Predictions of a model fitted to DFT:

ML-r2SCAN+rVV10 gives a neutral holmium-site vacancy (V_Ho) in Fr3LuHo2S6 (C2/m) (in the holmium-rich limit) a ΔEf of 9.88 eV.
ML-DFT (r2SCAN) gives a neutral magnesium-site vacancy (V_Mg) in MgCu3Ir4O12 (Im-3) (in the magnesium-rich limit) a ΔEf of 4.32 eV.